Machine-learning estimates, not calculations

According to surrogate r2SCAN+rVV10, NaBr(110) deposited on SrSnO$_{3}$(001) has an ideal work of separation of 1 J m⁻². According to surrogate r2SCAN+rVV10, Fe(110) on Mo-ended Mo3Si(001) (A15 structure) (remark: this method has passed no lab check, and failed one on pairs that react) has an ideal work of separation of 5 J m⁻². According to surrogate r2SCAN+rVV10, ScF$_{3}$(100) deposited on CaSe(100) has an ideal work of separation of 0.6 J m⁻². At the surrogate r2SCAN+rVV10 level, YFeO$_{3}$(110) deposited on WS$_{2}$(0001) shows an ideal work of separation of 0.4 J m⁻². According to surrogate r2SCAN+rVV10, Bi(01-12) deposited on ZrS$_{2}$(0001) (remark: this method failed a lab check: work of separation) has an ideal work of separation of 0.3 J m⁻². At the surrogate r2SCAN+rVV10 level, LiPb(11-20) deposited on ZrSi$_{2}$(021) shows an ideal work of separation of 1.2 J m⁻². At the surrogate r2SCAN+rVV10 level, HfB$_{12}$(100) deposited on AuZn(110) shows an ideal work of separation of 2.2 J m⁻². According to surrogate r2SCAN+rVV10, Ta$_{2}$GaC(0001) deposited on CoSn(10-10) has an ideal work of separation of 4.4 J m⁻².